Machine-learning estimates, not calculations

wurtzite aluminum nitride, sodium at an interstitial site next to substitutional calcium on the aluminum site by ML-DFT-HSE06 -> binding energy (positive if they attract) (Fermi level at the conduction band's bottom) 0.69 eV
zinc-blende InP [F-43m], Ba on In's site next to O on P's site by ML-estimated DFT-HSE06 -> binding energy (positive if they attract) (Ba_In(0) + O_P(+1) → Ba_In–O_P(+1)) 1.21 eV
zinc-blende cadmium telluride, substitutional scandium on the cadmium site next to substitutional arsenic on the tellurium site by ML-predicted DFT-HSE06 -> binding energy (positive if they attract) (Fermi level at the conduction band's bottom) 0.53 eV
monoclinic zirconia, substitutional selenium on the oxygen site next to substitutional calcium on the zirconium site by surrogate DFT-HSE06 -> binding energy (positive if they attract) (between neutral defects) 2.34 eV
2H-MoS2 [P63/mmc], As on S's site next to Cu on Mo's site by estimated DFT-HSE06 -> binding energy (positive if they attract) (between neutral defects) 1.05 eV
α-quartz silica, substitutional sulfur on the oxygen site next to substitutional phosphorus on the silicon site by surrogate DFT-HSE06 -> binding energy (positive if they attract) (P_Si(-1) + S_O(0) → P_Si–S_O(-1)) 1.2 eV
alpha-alumina [R-3c], nickel at an interstitial site next to hydrogen at an interstitial site by estimated DFT-HSE06 -> binding energy (positive if they attract) (H_i(+1) + Ni_i(+2) → H_i–Ni_i(+3)) -0.56 eV
4H-silicon carbide, cobalt at an interstitial site next to substitutional vanadium on the silicon site by ML-DFT-HSE06 -> binding energy (positive if they attract) (vanadium_Si(-1) + Co_i(+1) → vanadium_Si–Co_i(0)) 1.29 eV
baddeleyite-type hafnium oxide, vanadium at an interstitial site next to nitrogen at an interstitial site by ML-DFT-HSE06 -> binding energy (positive if they attract) (N_i(-1) + vanadium_i(0) → N_i–vanadium_i(-1)) 2.02 eV
cubic indium oxide, substitutional tungsten on the indium site next to substitutional cadmium on the indium site by estimated DFT-HSE06 -> binding energy (positive if they attract) (Cd_In(-1) + W_In(+3) → Cd_In–W_In(+2)) 1.37 eV
cubic boron nitride, fluorine at an interstitial site next to substitutional beryllium on the boron site by ML-estimated DFT-HSE06 -> binding energy (positive if they attract) (Be_B(-1) + F_i(0) → Be_B–F_i(-1)) 0.65 eV
beta-Si3N4 [P63/m], Ta on Si's site next to interstitial Fe by estimated DFT-HSE06 -> binding energy (positive if they attract) (Ta_Si(0) + Fe_i(0) → Ta_Si–Fe_i(0)) 1.06 eV
cubic scandium oxide, nickel at an interstitial site next to substitutional indium on the scandium site by ML-estimated DFT-HSE06 -> binding energy (positive if they attract) (In_Sc(-2) + Ni_i(0) → In_Sc–Ni_i(-2)) 0.65 eV
wurtzite GaN [P63mc], C on N's site next to Hf on Ga's site by ML-predicted DFT-HSE06 -> binding energy (positive if they attract) (between neutral defects) 2.91 eV
zinc-blende SiGe [F-43m], substitutional tantalum on the germanium site next to substitutional phosphorus on the silicon site, an ordered alloy by surrogate DFT-HSE06 -> binding energy (positive if they attract) (P_Si(+1) + Ta_Ge(+1) → P_Si–Ta_Ge(+2)) -0.24 eV
ZB gallium arsenide, oxygen at an interstitial site next to substitutional silicon on the arsenic site by ML-estimated DFT-HSE06 -> binding energy (positive if they attract) (Si_As(-1) + O_i(0) → Si_As–O_i(-1)) 0.37 eV
wurtzite zinc oxide [P6_3mc], nitrogen at an interstitial site next to substitutional indium on the zinc site by ML-DFT-HSE06 -> binding energy (positive if they attract) (In_Zn(+1) + N_i(-1) → In_Zn–N_i(0)) 0.79 eV
diamond-cubic Ge [Fd-3m], P on Ge's site next to Se on Ge's site by ML-DFT-HSE06 -> binding energy (positive if they attract) (P_Ge(+1) + Se_Ge(+2) + e⁻ → P_Ge–Se_Ge(+2)) -0.08 eV
ZrSiO4 [I41/amd], Sn on Zr's site next to a vacancy of O by surrogate DFT-HSE06 -> binding energy (positive if they attract) (Fermi level at the valence band's top) 0.16 eV
bromellite (beryllium oxide), substitutional zinc on the beryllium site next to substitutional sulfur on the oxygen site by ML-estimated DFT-HSE06 -> binding energy (positive if they attract) (S_O(+1) + Zn_Be(+1) → S_O–Zn_Be(+2)) 0.7 eV
rutile germanium dioxide [P4_2/mnm], substitutional scandium on the germanium site next to substitutional boron on the germanium site by ML-estimated DFT-HSE06 -> binding energy (positive if they attract) (between neutral defects) 1.26 eV
anatase titanium dioxide, substitutional silicon on the titanium site next to substitutional copper on the titanium site by ML-predicted DFT-HSE06 -> binding energy (positive if they attract) (Cu_Ti(-1) + Si_Ti(0) → Cu_Ti–Si_Ti(-1)) 0.48 eV
diamond cubic silicon, vanadium at an interstitial site next to platinum at a substitutional site by ML-DFT-HSE06 -> binding energy (positive if they attract) (Pt_Si(-1) + vanadium_i(+1) → Pt_Si–vanadium_i(0)) 1.47 eV
C-type yttrium oxide, hydrogen at an interstitial site next to substitutional carbon on the oxygen site by surrogate DFT-HSE06 -> binding energy (positive if they attract) (C_O(+2) + H_i(+1) → C_O–H_i(+3)) 1.6 eV
HZO (HfZrO4) [Pc], lithium at an interstitial site next to substitutional sodium on the hafnium site, an ordered alloy by ML-predicted DFT-HSE06 -> binding energy (positive if they attract) (Na_Hf(+1) + Li_i(+1) → Na_Hf–Li_i(+2)) 0.33 eV
MgO [Fm-3m], Li on Mg's site next to interstitial Cl by ML-predicted DFT-HSE06 -> binding energy (positive if they attract) (Li_Mg(-1) + Cl_i(0) → Li_Mg–Cl_i(-1)) 0.58 eV